{"compound": "BL MgGa₂Se₄", "method": "ML-r²SCAN+rVV10", "remark": "this method failed a lab check", "work of separation [J/m^2]": 0.246}